# ML estimates for known or invented materials (not simulated directly)

* monoclinic niobium zinc gold phosphide NbZnAu3P3 [Cm]: ML-r²SCAN+rVV10 E_f -0.2 eV per atom